Calculated results with some random noise added

formula, case, theory, result
cubic In2O3, nitrogen-zinc pair (NO–ZnIn), approximate HSE06 hybrid DFT, (2+/1+) CTL below the CBM 0.89 eV
zinc-blende ZnTe, phosphorus-phosphorus pair (PTe–PTe), approximate HSE06 hybrid DFT, (1+/0) CTL below the CBM 2.18 eV